| formula | space group | case | functional | result |
|---|---|---|---|---|
| TcMn₃Po₄ | Pban | temperature: 300 | ML-r²SCAN+rVV10 | mean lattice thermal conductivity with one isotope of each element at 300 K by the Boltzmann equation in r2SCAN 1.32 W/(m K) |
| Ba₂Fe₄PSe₇ | P2₁/c | T/K = 300 | ML-r²SCAN+rVV10 | isotopically pure lattice thermal conductivity 0.73 W/(m K) |